ML-r2SCAN+rVV10 with HSE06 band edges predicts that hexagonal NbSe2(0001) on top of cubic LiBr(100) (remark: this method failed a lab check) has an electron barrier of 4.7 eV.

ML-r2SCAN+rVV10 with HSE06 band edges gives hexagonal WC(10-10) on top of cubic Tl2PtCl6(110) (remark: this method failed a lab check) an electron barrier of 0.7 eV.

ML-r2SCAN+rVV10 with HSE06 band edges gives cubic Co2FeAl(111) on top of rhombohedral La4Ti3O12(0001) (remark: this method failed a lab check) an electron barrier of 0.5 eV.

ML-r2SCAN+rVV10 with HSE06 band edges gives cubic Al(100) on top of hexagonal BeO(11-20) (remark: this method failed a lab check) an electron barrier of 4.4 eV.

ML-r2SCAN+rVV10 with HSE06 band edges predicts that cubic Ag(111) on top of monoclinic CaAl4O7(100) (remark: this method failed a lab check) has an electron barrier of 2.3 eV.

ML-r2SCAN+rVV10 with HSE06 band edges gives I4/mmm In(110) on Fddd RuGa2(111) (remark: this method failed a lab check) an electron barrier of 0.8 eV.

ML-r2SCAN+rVV10 with HSE06 band edges predicts that tetragonal IrO2(110) on top of KCl(111)A [F-43m], fit 3 (remark: this method failed a lab check) has an electron barrier of 3.1 eV.

ML-r2SCAN+rVV10 with HSE06 band edges predicts that hexagonal TiB2(10-12) on top of tetragonal WO3(001) (remark: this method failed a lab check) has an electron barrier of -0.9 eV.

ML-r2SCAN+rVV10 with HSE06 band edges predicts that cubic Nb(110) on top of tetragonal KrF2(101) (remark: this method failed a lab check) has an electron barrier of 0.9 eV.

ML-r2SCAN+rVV10 with HSE06 band edges predicts that cubic TiRu(100) on top of tetragonal CaO2(001) (remark: this method failed a lab check) has an electron barrier of 2.7 eV.

ML-r2SCAN+rVV10 with HSE06 band edges predicts that tetragonal IrO2(100) on top of cubic La2Hf2O7(110) (remark: this method failed a lab check) has an electron barrier of 3.6 eV.

ML-r2SCAN+rVV10 with HSE06 band edges gives orthorhombic AuSn4(001) on top of hexagonal AlN(10-10) (remark: this method failed a lab check) an electron barrier of 2.8 eV.